ML-RPBE gives the Mn2Co2Si2B(0 0 1) surface in C2/m, no. 12 an E_ads(O) from RPBE of -0.46 eV.
ML-DFT (r2SCAN) predicts that Sc7Ge2Te2 in C2/m, no. 12 has an estimated energy gap of 0.00 eV.
ML-DFT (r2SCAN) predicts that Al4CaAs4S in R3m, no. 160 has a static ε_r of 10.5.
ML-DFT (r2SCAN) gives Ga/Pt site exchange in GaPt3 in Pm-3m, no. 221 (charge: 0) an antisite pair formation energy (nearby sites) of 1.32 eV.
ML-hybrid DFT (HSE06) gives C2H2Br4O3 in P21/c an estimated energy gap of 4.44 eV.
ML-r2SCAN+rVV10 predicts that an orthorhombic CrB (111)/cubic YMg (110) stack (remark: this method failed a lab check) has an interface separation energy of 3.32 J/m².
ML-DFT (r2SCAN) predicts that the NbCsTeO6(10-12) surface in P312, no. 149 (from the bulk band edges) has an ionization energy of 7.39 eV.
ML-r2SCAN+U gives U2SrRb2O7 in I4/mmm, no. 139 a CBM effective mass of 4.5 m_0.
ML-r2SCAN+rVV10 gives a cubic Rb2PbCl6 (100)/B1 LiF (100) stack (remark: this method failed a lab check) an interface separation energy of 0.17 J/m².
ML-hybrid DFT (HSE06) gives ScTlZnIn2Cl8 in P-1 an estimated energy gap of 3.84 eV.
ML-DFT (r2SCAN) gives As–Te–Se glass (4 at.% As, 51 at.% Te and 45 at.% Se) (remark: a learned potential made the glass) a low-frequency dielectric constant of 24.3.
ML-r2SCAN+rVV10 predicts that Si0.61Ba0.27Al0.12Ox glass (remark: a learned potential made the glass) has a per-atom formation energy of -3.14 eV per atom.
ML-r2SCAN with HSE06 band edges predicts that S(Ge) in Ga2GeS4 in Pnma, no. 62 (in the growth that favours it most) (remark: further charges may be stable) has a ΔH_f (E_F = E_VBM + E_g/2) of 1.95 eV.
ML-DFT (r2SCAN) gives the (40-1) surface of Zn2Sn2AsP3 in C2 a surface formation energy of 0.82 J/m².
ML-DFT (r2SCAN) predicts that amorphous W82Mg18 (remark: a learned potential made the glass) has a per-atom formation energy of 0.51 eV per atom.
ML-r2SCAN+rVV10 predicts that Bi2Ge3S6 in P4_332, no. 212 (temperature: 300) has a directionally averaged lattice thermal conductivity κ_l at 300 K for a monoisotopic composition (Peierls–Boltzmann equation, r2SCAN) of 0.74 W/m-K.